Throughout this document, values are a machine-learned model's estimates of what the named functional would produce, not calculations or measurements. Some random noise has been added.

Note that the ML-estimated DFT (r2SCAN) interface segregation energy (referenced to the dopant inside the semiconductor, negative if the best interface site attracts it) for an interstitial chlorine atom at the YGa₆/Si (001) interface (remark: an idealized interface) is about -2.37 eV.
Here the interfacial segregation energy for Cd on Si (111) with substitutional nitrogen on the Si site at the interface (remark: an idealized interface) is given by ML-estimated DFT (r2SCAN) as -1.19 eV.
In this work, the segregation energy per atom (most stable interface position minus a position inside the semiconductor) for a single nickel interstitial at the interface of Ge (001) with an overlayer of ZrSi₂ (remark: an idealized interface) at the ML-estimated DFT (r2SCAN) level is -1.8 eV.
If you need the segregation energy (dopant energy at the best interface site minus that inside the semiconductor) for the Hf_i defect at the Be/Ge (110) interface (remark: an idealized interface), ML-estimated DFT (r2SCAN) gives -2.1 eV.
Within the ML-estimated DFT (r2SCAN) approximation, the segregation energy (energy change on moving the dopant from inside the semiconductor to its most stable interface site) for scandium at an interstitial site sitting between the Y₅Ge₃ film and the Si (001) surface (remark: an idealized interface) takes the value about -1.9 eV.
For the segregation energy (dopant energy at the best interface site minus that inside the semiconductor) for one zinc atom in an interstitial position placed at the a-TaYO₄-on-Si (001) interface (remark: an idealized interface; a learned potential made the glass), the ML-estimated DFT (r2SCAN) value is -1.3 eV.
Note on the Ru₂Si/SiGe (110) interface with the Ru_i defect (remark: an idealized interface): segregation energy (negative when the best interface site is more stable than a site inside the semiconductor) with ML-estimated DFT (r2SCAN) is -1.84 eV.
In ML-estimated DFT (r2SCAN), the segregation energy (minimum dopant energy over interface sites minus its energy within the semiconductor) associated with TiN on Ge (110) with the beryllium-on-Ge substitution at the interface (remark: an idealized interface) is -0.7 eV.
ML-estimated DFT (r2SCAN) puts the segregation energy (energy change on moving the dopant from inside the semiconductor to its most stable interface site) for the PdSi (MnP type)/SiGe (110) heterointerface hosting substitutional bismuth (remark: an idealized interface) at -2.09 eV.
Based on ML-estimated DFT (r2SCAN), the segregation energy (final minus initial energy as the dopant leaves the semiconductor interior for the best interface site) for the a-CaO/Si (001) interface with a single chromium interstitial (remark: an idealized interface; a learned potential made the glass) is estimated at 0.0 eV.
[ML-estimated DFT (r2SCAN)] The segregation energy (negative when the best interface site is more stable than a site inside the semiconductor) for sulfur substituting for Si at the interface of Pd₂Ge on Si (111) (remark: an idealized interface) is -1.5 eV.
